Surrogate-model predictions

{"formula": "P213 PtAl(110) on I41md NbP(103)", "xc": "ML-predicted r2SCAN+rVV10", "work of separation [J/m²]": 2.51}
{"formula": "Cmcm Pd3S(110) on P-62m Pd2Ge(11-21)", "xc": "ML-predicted r2SCAN+rVV10", "work of separation [J/m²]": 2.58}
{"formula": "P42/mnm RuO2(110) on Pbcn W2C(111)", "xc": "ML-predicted r2SCAN+rVV10", "work of separation [J/m²]": 4.08}
{"formula": "Fm-3m Rh(111) on R-3 La4Ti3O12(0001)", "xc": "ML-predicted r2SCAN+rVV10", "remark": "this method failed a lab check: work of separation", "work of separation [J/m²]": 1.43}
{"formula": "orthorhombic WP2 (010) on top of orthorhombic Ca2SiO4 (110)", "xc": "ML-predicted r2SCAN+rVV10", "remark": "this method failed a lab check: work of separation", "work of separation [J/m²]": 0.43}
{"formula": "hexagonal ScB2 (10-11) on top of orthorhombic YGe3 (010)", "xc": "ML-predicted r2SCAN+rVV10", "work of separation [J/m²]": 2.45}
{"formula": "tetragonal Mo2N (001) on top of hexagonal NiAs (10-10)", "xc": "ML-predicted r2SCAN+rVV10", "work of separation [J/m²]": 2.2}
{"formula": "hexagonal AlTi4N3 (0001) on top of tetragonal Zr2Ni (110)", "xc": "ML-predicted r2SCAN+rVV10", "work of separation [J/m²]": 3.94}
{"formula": "hexagonal Ti2AlN (0001) on top of rhombohedral YI3 (0001)", "xc": "ML-predicted r2SCAN+rVV10", "remark": "this method failed a lab check: work of separation", "work of separation [J/m²]": 0.71}
{"formula": "hexagonal Ti (10-11) on top of cubic Na (110)", "xc": "ML-predicted r2SCAN+rVV10", "work of separation [J/m²]": 1.23}
{"formula": "Fm-3m DyH2(111) on Fm-3m CdF2(111)", "xc": "ML-predicted r2SCAN+rVV10", "remark": "this method failed a lab check: work of separation", "work of separation [J/m²]": 2.16}
{"formula": "I4/mmm Pa(110) on Pmmn TaNi3(001)", "xc": "ML-predicted r2SCAN+rVV10", "work of separation [J/m²]": 4.47}
{"formula": "Re (0001)/orthorhombic perovskite-type CaTiO3 (001) stack", "xc": "ML-predicted r2SCAN+rVV10", "remark": "this method failed a lab check: a work of adhesion's change between two substrates", "work of separation [J/m²]": 1.56}
{"formula": "cubic ZnTe (100) on top of SiC (100) (F-43m)", "xc": "ML-predicted r2SCAN+rVV10", "work of separation [J/m²]": 2.73}
{"formula": "cubic NbC (100) on top of cubic PbSe (100)", "xc": "ML-predicted r2SCAN+rVV10", "remark": "this method failed a lab check: work of separation", "work of separation [J/m²]": 0.91}
{"formula": "cubic CoCr2O4 (100) on top of tetragonal MgSiAs2 (101)", "xc": "ML-predicted r2SCAN+rVV10", "work of separation [J/m²]": 2.25}
{"formula": "monoclinic TaSb2 (10-1) on top of rhombohedral ZnPtF6 (01-12)", "xc": "ML-predicted r2SCAN+rVV10", "remark": "this method failed a lab check: work of separation", "work of separation [J/m²]": 0.66}
{"formula": "I41/amd MoB(001) on Fm-3m Be2C(111)", "xc": "ML-predicted r2SCAN+rVV10", "remark": "this method failed a lab check: work of separation", "work of separation [J/m²]": 1.54}
{"formula": "tetragonal InGaP2 (100) [zincblende (110)] on top of cubic Ca3SnO (110)", "xc": "ML-predicted r2SCAN+rVV10", "work of separation [J/m²]": 1.13}
{"formula": "cubic SiC2N4 (100) on top of cubic Ca3PN (100)", "xc": "ML-predicted r2SCAN+rVV10", "work of separation [J/m²]": 1.1}
{"formula": "Ccce AuSn4(010) on P42/mnm RuO2(100)", "xc": "ML-predicted r2SCAN+rVV10", "work of separation [J/m²]": 1.25}
{"formula": "hexagonal Ti3Al (0001) on top of tetragonal NbP (101)", "xc": "ML-predicted r2SCAN+rVV10", "work of separation [J/m²]": 4.15}
{"formula": "cubic VRh3 (100) on top of tetragonal SmSF (001)", "xc": "ML-predicted r2SCAN+rVV10", "remark": "this method failed a lab check: work of separation", "work of separation [J/m²]": 2.63}
{"formula": "Fm-3m Rh2P(110) on F-43m BAs(110)", "xc": "ML-predicted r2SCAN+rVV10", "remark": "this method failed a lab check: work of separation", "work of separation [J/m²]": 2.07}
{"formula": "monoclinic NbAs2 (001) on top of orthorhombic As2SO6 (001)", "xc": "ML-predicted r2SCAN+rVV10", "remark": "this method failed a lab check: work of separation", "work of separation [J/m²]": 1.16}
{"formula": "rhombohedral RbTmS2 (0001) on top of cubic CdS (111)A", "xc": "ML-predicted r2SCAN+rVV10", "work of separation [J/m²]": 0.33}
{"formula": "monoclinic CoGe (001) on top of cubic MgS (100)", "xc": "ML-predicted r2SCAN+rVV10", "remark": "this method failed a lab check: work of separation", "work of separation [J/m²]": 1.64}
{"formula": "C2/m CuNbO3(110) on Cmcm BaZnOS(110)", "xc": "ML-predicted r2SCAN+rVV10", "work of separation [J/m²]": 1.77}
{"formula": "R-3c Ni3C(01-12) on Fm-3m Co2FeAl(110)", "xc": "ML-predicted r2SCAN+rVV10", "work of separation [J/m²]": 3.94}
{"formula": "cubic Rh (100) on top of cubic SrF2 (110)", "xc": "ML-predicted r2SCAN+rVV10", "remark": "this method failed a lab check: work of separation", "work of separation [J/m²]": 0.59}
{"formula": "Pnma CoB(110) on Pnma SnS(100)", "xc": "ML-predicted r2SCAN+rVV10", "remark": "this method failed a lab check: work of separation", "work of separation [J/m²]": 1.35}
{"formula": "orthorhombic SnS (100) on top of cubic SrS (100)", "xc": "ML-predicted r2SCAN+rVV10", "work of separation [J/m²]": 0.38}